# Machine-learning estimates for known or invented materials (not calculations)

Within ML-r²SCAN, NiAu3Nb in Cmcm is found to have a reflectance (550 nm) of 57 %.
hexagonal Y2Pd2SbP in P-6m2, #187 was studied in ML-r²SCAN, where its reflectance (550 nm) equals 49 %.